Estimates, from a fitted model

ML-estimated lattice constant a [Å]:
Fe<sub>0.1</sub>Co<sub>0.9</sub> (space group P6<sub>3</sub>/mmc): 5.407
Al<sub>2</sub>Ti<sub>3</sub>Ag<sub>2</sub>O<sub>10</sub> (space group I4/mmm): 5.456
VAl<sub>0.8</sub>Si<sub>0.2</sub>Co<sub>2</sub> (space group Fm-3m): 5.999
Nb<sub>2</sub>GeN (space group P6<sub>3</sub>/mmc): 3.183
BaNa<sub>2</sub>MnV<sub>2</sub>O<sub>8</sub> (space group P-3m1): 5.605
pyrochlore Tb<sub>2</sub>Zr<sub>2</sub>O<sub>7</sub>: 10.29
Ho<sub>2</sub>Zr<sub>2</sub>O<sub>7</sub> (space group Fd-3m): 10.05
Nd<sub>2</sub>Pd<sub>0.22</sub>Mg<sub>2.78</sub> (space group P4/mbm): 9.99
Zr<sub>19</sub>P<sub>6</sub>H<sub>24</sub>Br<sub>6</sub> (space group R-3): 4.622
La<sub>0.81</sub>Fe<sub>0.19</sub> (space group P6<sub>3</sub>/mmc): 8.13
La2.96Pr0.04ZrSb5 (space group P63/mcm): 9.87
HoTlF<sub>4</sub> (space group P4/mmm): 4.643
La<sub>3</sub>Ga<sub>1.9</sub>Al<sub>3.1</sub>SnO<sub>14</sub> (space group P321): 8.22
LaP<sub>2</sub>Pt<sub>2</sub> (space group I4/mmm): 4.211
Zr<sub>3</sub>Ni (space group Pm-3n): 6.45
Ba<sub>0.19</sub>La<sub>0.81</sub>B<sub>6</sub> (space group Pm-3m): 4.713
BaCu1.32In0.68P2 (space group I4/mmm): 4.165
Li<sub>2</sub>SiAu (space group F-43m): 6.180
Cs<sub>6</sub>Na<sub>3</sub>GaSb<sub>4</sub> (space group P6<sub>3</sub>/mmc): 10.54
YbGa<sub>3</sub> (space group Pm-3m): 4.276
As<sub>2</sub>CdLuSi (space group P-3m1): 4.347
Nb0.561Mo0.3514V0.0146Cu2.073 (space group Fd-3m): 7.37
NdAsS<sub>4</sub> (space group I4<sub>1</sub>/acd): 9.98
SmFe0.8Ru0.2AsO0.89F0.11 (space group P4/nmm): 3.976